Learned estimates of DFT results for materials that may not exist (not simulated directly):

With ML-DFT (r2SCAN), we obtain for the neutral Ca vacancy (VCa) in monoclinic Ca$_3$Ag$_4$Zn$_4$ (space group C2/m, no. 12) (Ca-rich) an E$_{form}$ of 2.3 eV.